Neural-network predictions (not simulated directly):

[ML-r²SCAN] AlAu on amorphous ZrO2 with 4.5 O/nm² between them (remark: a learned potential made the glass): unrelaxed work of separation = 3.62 J m⁻²
[ML-PBEsol+U] triclinic FrCsMgMnF6 (P1, no. 1): high-frequency dielectric constant = 2.56
[ML-r²SCAN] Tm3GaO6 (P21/c): E_form = -3.47 eV/atom
[ML-HSE06] Li3Mo2O8 (C2/m): E_form = -1.91 eV/atom
[ML-r²SCAN] amorphous Si64Ni28Ti8 oxide (remark: a learned potential made the glass): predicted Eg including tail states = 3.28 eV
[ML-r2SCAN+rVV10 with HSE06 band edges] Bi(0001) deposited on cubic GaN(110) (remark: this method failed a lab check): n-type Schottky barrier height = 1.11 eV
[ML-r2SCAN+rVV10] a-GeTeSe (atomic ratio Ge:Te:Se = 12:32:56) (remark: a learned potential made the glass): E_form = -0.01 eV/atom
[ML-r2SCAN with HSE06 band edges] orthorhombic Ga2AlN3 (Imm2, no. 44), Zn_Ga defect, in the growth that favours it most (remark: further charges may be stable): formation energy (EF = Eg/2) = 1.41 eV